Surrogate-model predictions

1. Cmcm InI(010) on P63mc AlN(10-10): ML-r2SCAN+rVV10 interface separation energy 0.95 J/m²
2. SnS2(0001)/hexagonal MoS2(0001) stack: ML-r2SCAN+rVV10 interface separation energy 0.27 J/m²